Estimates, from a fitted model

Actually the ML-estimated Debye temperature of the scandium bromide ScBr3 (No. 176) is 170 kelvins. Actually the ML-estimated Debye temperature of the Cr-Mo compound Cr0.92Mo0.08 is 640 kelvins.